Values estimated by a neural network

| crystal | symmetry | system | method | remark | result |
|---|---|---|---|---|---|
| Li$_{3}$UN$_{3}$ | #140 | - | ML-r²SCAN | - | predicted band-gap energy 1.19 eV |
| Mn$_{2}$Ge | #194 | neutral manganese vacancy defect, Mn-rich | ML-r²SCAN | - | formation energy 0.34 eV |
| Cmcm CaPtO3(010) on Pm-3m LaAlO3(100) | - | - | ML-r2SCAN+rVV10 | this method failed a lab check | W$_{sep}$ 2.99 J m⁻² |
| C17H11LaO11 | P-1 | - | ML-r2SCAN+rVV10 | - | hole eff. mass 9.9 mₑ |
| W(111)/ML SnS$_{2}$ contact | - | - | ML-r2SCAN+rVV10 | - | energy per unit area to separate the interface into unrelaxed slabs 7.79 J m⁻² |
| Rb$_{3}$(NH$_{3}$)$_{4}$F$_{3}$ | #44 | - | ML-HSE06 | - | predicted band-gap energy 6.10 eV |
| GaSb/Hg0.0625Zn0.9375Se0.125Te0.875 on InAs(110) | - | - | ML-HSE06 + spin-orbit coupling | this method failed a lab check | CBO (Hg$_{0.0625}$Zn$_{0.9375}$Se$_{0.125}$Te$_{0.875}$ − GaSb) 0.25 eV |
| Sr$_{2}$AgZn$_{4}$In$_{3}$ | #115 | - | ML-r²SCAN | - | electrical resistivity at 300 K 20.7 uOhm cm |